Ca4AsINCl in P-1, no. 2 by ML-r²SCAN+rVV10 => CBM effective mass 0.62 mₑ
Na4(AsO4)(OK) in Pnma, no. 62 by ML-r2SCAN => CBM effective mass 0.47 mₑ
Rb2AgHSeI2 in R3m by ML-r²SCAN+rVV10 => CBM effective mass 0.35 mₑ
K2MnCu2Mo4P6O29 in P-1, no. 2 by ML-r²SCAN+U => CBM effective mass 13.4 mₑ
La3BiS7 in P-1, no. 2 by ML-r2SCAN => CBM effective mass 0.68 mₑ
CdGa2Se2S2 in C2, no. 5 by ML-r²SCAN+rVV10 => CBM effective mass 0.205 mₑ
Ba2MnAl3CrO10 in P21, no. 4 by ML-r²SCAN+U => CBM effective mass 12.9 mₑ
NaLa3SiSe7 in P63, no. 173 by ML-r2SCAN => CBM effective mass 1.04 mₑ
Cs4Re6(CN)4S9 in P-1, no. 2 by ML-r²SCAN+rVV10 => CBM effective mass 6.7 mₑ
Li7BiSe2 in P63/mmc, no. 194 by ML-r2SCAN => CBM effective mass 0.32 mₑ
C18H20O in P-1, no. 2 by ML-r²SCAN+rVV10 => CBM effective mass 6.6 mₑ
K3Ca2US6 in C2/m by ML-r²SCAN+rVV10 => CBM effective mass 7.5 mₑ
ScTa(PO4)2(SO4) in Ama2, no. 40 by ML-r2SCAN => CBM effective mass 3.3 mₑ
Sr2P2O7 in C2/m, no. 12 by ML-r2SCAN => CBM effective mass 0.52 mₑ
CaLa2ZrO6 in R3, no. 146 by ML-r2SCAN => CBM effective mass 2.8 mₑ
NaGe3SbTe5 in R3m, no. 160 by ML-r²SCAN+rVV10 => CBM effective mass 0.229 mₑ